Estimates for ideal, clean interfaces

Calculations on Pnma TcP3(100) on Fm-3m ScN(100) with ML-r2SCAN+rVV10 yield a work of separation of 1 J/m².

Calculations on Fm-3m KI(110) on R3m GeTe(11-20) with ML-r2SCAN+rVV10 yield a work of separation of 0.26 J/m².

Calculations on the Re (0001)–B-terminated ScB$_{2}$ (11$\bar{2}$1) (aluminium diboride type) interface with ML-r2SCAN+rVV10 (remark: this method has passed no lab check, and failed one on pairs that react) yield a work of separation of 4.77 J/m².

Calculations on Cmcm ZrGe$_{2}$ (021) with a R32 Ni$_{3}$Se$_{2}$ (01$\bar{1}$2) overlayer with ML-r2SCAN+rVV10 yield a work of separation of 1.76 J/m².

Calculations on Cmcm ScGe(001) on P6/mmm VB2(10-11) with ML-r2SCAN+rVV10 yield a work of separation of 2.44 J/m².

Calculations on P6$_{3}$/mmc LaSeF (10$\bar{1}$2) with a Cmc2$_{1}$ BaMgF$_{4}$ (010) overlayer with ML-r2SCAN+rVV10 yield a work of separation of 1.1 J/m².

Calculations on P6$_{3}$/mmc MnTe (0001) with a Fm$\bar{3}$m Co (110) overlayer with ML-r2SCAN+rVV10 (remark: this method failed a lab check: work of separation) yield a work of separation of 1.78 J/m².

With ML-r2SCAN+rVV10, we obtain for P$\bar{3}$1m Ta$_{2}$N (10$\bar{1}$0) with a P2$_{1}$3 PdGa (110) overlayer a work of separation of 3.08 J/m².

Calculations on Ibam Ba$_{2}$ZnBi$_{2}$ (110) with a Pnma NiGe (101) overlayer with ML-r2SCAN+rVV10 (remark: this method failed a lab check: work of separation) yield a work of separation of 1.32 J/m².

Calculations on Pmmn Cu3Al(021) on I4/mcm TlInSe2(110) with ML-r2SCAN+rVV10 (remark: this method failed a lab check: work of separation) yield a work of separation of 1.33 J/m².

Calculations on Pm$\bar{3}$m VTc (110) with a P6/mmm YGa$_{2}$ (0001) overlayer with ML-r2SCAN+rVV10 yield a work of separation of 3.31 J/m².

Calculations on P3$_{1}$21 AlPO$_{4}$ (0001) with an Immm CsS (010) overlayer with ML-r2SCAN+rVV10 yield a work of separation of 1.3 J/m².